These calculated values have been blurred a little, so none is exact.

Modelling Ga on Al's site next to Zn on Al's site in alpha-Al2O3 (R-3c) with approximate HSE06, one finds that the association energy for (Ga_{Al}–Zn_{Al})[+1] from Ga_{Al}[0] + Zn_{Al}[+1] (isolated defects minus complex) is 0.4 eV.
For a system consisting of a sodium interstitial defect adjacent to gallium substituting for silicon in α-quartz silica (P3₂21), the approximate r2SCAN (+1/0) thermodynamic transition level above the valence band edge is about 0.17 eV.
When the amorphous Ti₀.₅₀(Si,Ge)0.50 contact to Si₀.₅Ge₀.₅ with Sb replacing Ge in the film (wide sample 6, site 20, neighbouring atoms 7 Ti, 1 Ge and 1 Si) is treated with approximate HSE06+SOC, the E_seg relative to the bulk is -0.47 eV.
The approximate r2SCAN (VASP, relaxed) number for the E_seg relative to the bulk of S for Si in the film (site 3, with 6 Ti and 1 Si as neighbours) at a contact of amorphous Ti0.50Si0.50 on Si, wide sample 8 is about -3.40 eV.
Within approximate r2SCAN, the association energy for (Mg_{C}–S_{C})[-2] from Mg_{C}[-2] + S_{C}[0] (isolated defects minus complex) for Mg on C's site next to S on C's site in C (Fd-3m) comes to 2.0 eV.
The CBO (Si₀.₇P₀.₃O₂.₁₅ − GaN) obtained with approximate r2SCAN with hybrid band edges for the amorphous Si₀.₇P₀.₃O₂.₁₅/GaN insulator-semiconductor interface (remark: a learned potential made the glass; this method failed a lab check: barrier for electrons) is 4.59 eV.
The approximate r2SCAN+rVV10 with HSE06 band edges data give the CBO (Nb₂O₅ − LaAlO₃) for C2/c Nb2O5(100) on Pm-3m LaAlO3(110) as -1.36 eV.
If you need the interfacial work of separation for cubic HfB₁₂(111) grown on D019 Ti₃Al(0001), approximate r2SCAN+rVV10 gives about 6.90 J/m2.
The table lists the approximate r2SCAN+rVV10 with HSE06 band edges VBO (CdO − SiC₂N₄) for the B1 CdO(100)/cubic SiC₂N₄(100) heterojunction as -0.36 eV.
When migration of the In_{C}–Vac_{C} pair in diamond-cubic carbon (2- charge state, unpaired electrons: 1) (remark: r2SCAN's barrier changed by -0.86 eV from the smaller supercell to the larger, so it may not be converged in the cell's size) is treated with approximate r2SCAN, the ΔEm for 3D migration is 10.1 eV.
Approximate r2SCAN | fluorine substituting for oxygen adjacent to boron substituting for silicon in orthorhombic Si₂N₂O (disilicon dinitride oxide) (Cmc2₁) | relative energy of the most stable configuration found at 4.0 Å separation (q = 0, closest pair set to zero) | 2.1 eV
Turning to substitutional In on Ge or Si sites at the Ge/Si₀.₂₅Ge₀.₇₅(001) interface (impurity sheet density 0.79×10¹⁴ cm⁻²) (remark: the alloy is an ordered stand-in), the approximate r2SCAN interface segregation energy with respect to a bulk-like site in Si₀.₂₅Ge₀.₇₅ amounts to -0.05 eV.
Turning to substitutional As on Ge or Si sites at the Ge/Si₀.₂₅Ge₀.₇₅(001) interface (impurity sheet density 1.59×10¹⁴ cm⁻²) (remark: the alloy is an ordered stand-in), the approximate HSE06 energy difference ΔE for Ge-site substitution in bulk-like Ge, measured from the main interface site amounts to about 0.0 eV.
In the case of Zr3Si2 on Si(111), with segregated Sn (remark: this method failed its lab check), the p-SBH from approximate r2SCAN with HSE06 band edges is about 0.23 eV.
